# Machine-learning estimates for possibly hypothetical materials

ML-r2SCAN+rVV10 with HSE06 band edges gives tetragonal AlInP2(100) [zincblende (110)] with a cubic potassium(100) overlayer (remark: this method failed a lab check) a hole barrier of 1.3 eV.
ML-r2SCAN+rVV10 with HSE06 band edges predicts that monoclinic zirconium trisulfide (001) with a cubic niobium(110) overlayer (remark: this method failed a lab check) has a hole barrier of 2.0 eV.
ML-r2SCAN+rVV10 with HSE06 band edges predicts that trigonal CaCd2P2(0001) with a hexagonal cobalt(0001) overlayer (remark: this method failed a lab check) has a hole barrier of 0.9 eV.
ML-r2SCAN+rVV10 with HSE06 band edges gives P-3m1 TiSe2(0001) on Pm-3m SrTiO3(100) (remark: this method failed a lab check) a hole barrier of 1.3 eV.
ML-r2SCAN+rVV10 with HSE06 band edges predicts that Pnma NiGe(001) on Cmc21 Y3GaO6(110) (remark: this method failed a lab check) has a hole barrier of 3.5 eV.
ML-r2SCAN+rVV10 with HSE06 band edges predicts that YHfO3(100) (Pbam) with a rhombohedral PdCoO2(0001) overlayer (remark: this method failed a lab check) has a hole barrier of 0.6 eV.
ML-r2SCAN+rVV10 with HSE06 band edges gives cubic bismuth germanate (110) with an orthorhombic Nb3B4(001) overlayer (remark: this method failed a lab check) a hole barrier of 2.9 eV.
ML-r2SCAN+rVV10 with HSE06 band edges predicts that monoclinic arsenic telluride (100) with a cubic YMg(100) overlayer (remark: this method failed a lab check) has a hole barrier of 0.5 eV.
ML-r2SCAN+rVV10 with HSE06 band edges predicts that Fm-3m HfN(100) on R-3c TeO3(0001) (remark: this method failed a lab check) has a hole barrier of 3.3 eV.
ML-r2SCAN+rVV10 with HSE06 band edges gives monoclinic praseodymium niobate (010) with an orthorhombic zirconium monogermanide (110) overlayer (remark: this method failed a lab check; 4f levels left out) a hole barrier of 4.5 eV.
ML-r2SCAN+rVV10 with HSE06 band edges gives rhombohedral NaHoS2(10-14) with an orthorhombic platinum monogermanide (101) overlayer (remark: this method failed a lab check; 4f levels left out) a hole barrier of 2.0 eV.
ML-r2SCAN+rVV10 with HSE06 band edges predicts that Fm-3m Pd(110) on Cc Cu2SiS3(010) (remark: this method failed a lab check) has a hole barrier of 0.9 eV.
ML-r2SCAN+rVV10 with HSE06 band edges gives tetragonal lanthanum copper oxyselenide (100) with a cubic CoGa(110) overlayer (remark: this method failed a lab check) a hole barrier of 0.9 eV.
ML-r2SCAN+rVV10 with HSE06 band edges gives Im-3m Ta(100) on P-4m2 Ga2AsP(001) [zincblende (100)], fit 4 (remark: this method failed a lab check) a hole barrier of 0.7 eV.
ML-r2SCAN+rVV10 with HSE06 band edges predicts that titanium dioxide (100) (P42/mnm) with a monoclinic hafnium tritelluride (001) overlayer (remark: this method failed a lab check) has a hole barrier of 2.8 eV.
ML-r2SCAN+rVV10 with HSE06 band edges predicts that rhombohedral Ca2PI(10-14) with a hexagonal ruthenium(10-10) overlayer (remark: this method failed a lab check) has a hole barrier of 1.6 eV.
ML-r2SCAN+rVV10 with HSE06 band edges predicts that Pm-3n Nb3Pt(110) on P63mc CdS(10-10) (remark: this method failed a lab check) has a hole barrier of 2.1 eV.
ML-r2SCAN+rVV10 with HSE06 band edges gives I-4 Ni3P(110) on Fddd RuAl2(101) (remark: this method failed a lab check) a hole barrier of -0.3 eV.
ML-r2SCAN+rVV10 with HSE06 band edges gives cubic lanthanum nitride (100) with a tetragonal titanium trialuminide (101) overlayer (remark: this method failed a lab check) a hole barrier of 1.2 eV.
ML-r2SCAN+rVV10 with HSE06 band edges gives cubic lanthanum oxide (110) with a tetragonal ruthenium dioxide (100) overlayer (remark: this method failed a lab check) a hole barrier of 1.9 eV.
ML-r2SCAN+rVV10 with HSE06 band edges predicts that orthorhombic dicalcium silicide (001) with a hexagonal nickel nitride (0001) overlayer (remark: this method failed a lab check) has a hole barrier of 0.2 eV.
ML-r2SCAN+rVV10 with HSE06 band edges gives orthorhombic zirconia(100) with a cubic Ta3Al2C(110) overlayer (remark: this method failed a lab check) a hole barrier of 4.3 eV.
ML-r2SCAN+rVV10 with HSE06 band edges gives trigonal Mg3Nb6O11(11-20) with a cubic scandium monosulfide (100) overlayer (remark: this method failed a lab check) a hole barrier of 0.8 eV.
ML-r2SCAN+rVV10 with HSE06 band edges predicts that monoclinic Sb2AsS2(20-1) with a cubic niobium monoxide (100) overlayer (remark: this method failed a lab check) has a hole barrier of 0.3 eV.
ML-r2SCAN+rVV10 with HSE06 band edges predicts that cubic chromium nitride (100) with a hexagonal magnesium(10-10) overlayer (remark: this method failed a lab check) has a hole barrier of 1.1 eV.
ML-r2SCAN+rVV10 with HSE06 band edges predicts that cubic potassium bromide (100) with a cubic ZrIr3(100) overlayer (remark: this method failed a lab check) has a hole barrier of 4.0 eV.
ML-r2SCAN+rVV10 with HSE06 band edges predicts that tetragonal CdZnTe2(001) [zincblende (100)] with a tetragonal CuMnAs(001) overlayer (remark: this method failed a lab check) has a hole barrier of 0.8 eV.
ML-r2SCAN+rVV10 with HSE06 band edges predicts that hexagonal SrTa4O11(10-12) with a cubic lead(110) overlayer (remark: this method failed a lab check) has a hole barrier of 3.8 eV.
ML-r2SCAN+rVV10 with HSE06 band edges gives cubic silver hexafluoroantimonate (100) with a hexagonal trititanium aluminide (0001) overlayer (remark: this method failed a lab check) a hole barrier of 3.5 eV.
ML-r2SCAN+rVV10 with HSE06 band edges predicts that trigonal Ag2BaS2(0001) with a hexagonal zinc(0001) overlayer (remark: this method failed a lab check) has a hole barrier of 1.3 eV.
ML-r2SCAN+rVV10 with HSE06 band edges gives monoclinic Ba3As14(001) with an orthorhombic scandium monogermanide (001) overlayer (remark: this method failed a lab check) a hole barrier of 1.1 eV.
ML-r2SCAN+rVV10 with HSE06 band edges predicts that cubic sodium chloride (100) with a hexagonal titanium(10-10) overlayer (remark: this method failed a lab check) has a hole barrier of 5.5 eV.